Compound & Symmetry & System & Functional & Remark & E$_{vac}$ − E$_{VBM}$ [eV] \\
\hline
TmBiTe3 & P21/m & (10-1) surface & ML-r²SCAN & 4f levels left out & 5.4 \\
GeInTe$_3$ & P$\bar{1}$ & (100) surface plane & ML-r2SCAN+rVV10 & - & 5.4 \\
N$_3$O$_2$PaTi$_2$ & Cmcm & (110) surface plane & ML-r²SCAN & - & 5.7 \\
MoN$_3$Sc & R3c & (0001) surface plane & ML-r²SCAN & - & 6.4 \\
S$_4$SnSr$_2$ & P2$_1$/c & (110) surface plane & ML-r2SCAN+rVV10 & - & 5.0 \\
AgBr$_6$Ta & P4$_2$/mcm & (102) surface plane & ML-r2SCAN+rVV10 & - & 6.7 \\
Cs$_2$S$_3$Si & Cmc2$_1$ & (100) surface plane & ML-r²SCAN & - & 4.1 \\
perovskite CrO$_3$Tl & - & (121) surface plane & ML-r2SCAN+U & - & 5.8 \\
HfO$_4$Pt & Pmn2$_1$ & (010) surface plane & ML-r²SCAN & - & 6.9 \\
Ga$_2$O$_3$ & P6$_3$/mmc & (10$\bar{1}$4) surface plane & ML-r²SCAN & - & 7.4 \\
AlPSZn & Pna2$_1$ & (100) surface plane & ML-r2SCAN+rVV10 & - & 6.0 \\
BaAgCuGeS4 & C2 & (201) surface & ML-r²SCAN & - & 4.6 \\
CuIn3Sb2Te2 & P-4m2 & (001) surface & ML-r2SCAN+rVV10 & - & 5.4 \\
CeO$_6$Zr$_2$ & Pbcn & (001) surface plane & ML-r²SCAN & - & 6.9 \\
F$_3$O$_2$V & P1 & ($\bar{1}$11) surface plane & ML-r2SCAN+U & - & 8.6 \\
Na2BaSiO4 & P21/m & (20-3) surface & ML-r²SCAN & - & 4.0 \\
O$_5$SnTh$_2$ & P$\bar{3}$m1 & (0001) surface plane & ML-r²SCAN & - & 5.3 \\
FrK3Na12Si4O16 & I4/m & (130) surface & ML-r²SCAN & - & 3.1 \\
As$_3$Mg$_2$PSi$_2$ & C2 & (101) surface plane & ML-r²SCAN & - & 5.4 \\
Be$_4$Mg$_3$Te$_7$ & C2 & (102) surface plane & ML-r²SCAN & - & 5.8 \\
AlFeMgO$_4$ & P4$_1$22 & (110) surface plane & ML-r2SCAN+U & - & 5.5 \\
gamma-Ca$_3$O$_8$P$_2$ & - & (0001) surface plane & ML-r²SCAN & - & 4.8 \\
Cl$_2$NbO & C2/m & (311) surface plane & ML-r2SCAN+rVV10 & - & 6.2 \\
O$_2$SY$_2$ & P$\bar{3}$m1 & (01$\bar{1}$1) surface plane & ML-r²SCAN & - & 5.4 \\
Co$_2$O$_8$PaU & I$\bar{4}$m2 & (110) surface plane & ML-r2SCAN+rVV10 & - & 6.3 \\
AgBiSe$_2$ & Pnma & (401) surface plane & ML-r2SCAN+rVV10 & - & 5.3 \\
F$_{10}$O$_2$Po$_4$ & P$\bar{1}$ & (010) surface plane & ML-r2SCAN+rVV10 & - & 7.2 \\
AgAlS$_4$Sr$_2$ & I$\bar{4}$2m & (001) surface plane & ML-r²SCAN & - & 5.6 \\
ZnAl2SnO6 & P21/c & (011) surface & ML-r²SCAN & - & 7.0 \\
YOS & P-1 & (100) surface & ML-r²SCAN & - & 5.6 \\
Cs2NaYH6 & P4/mmm & (103) surface & ML-r²SCAN & - & 4.2 \\
CsHfLiS$_3$ & Cmcm & (150) surface plane & ML-r²SCAN & - & 5.0 \\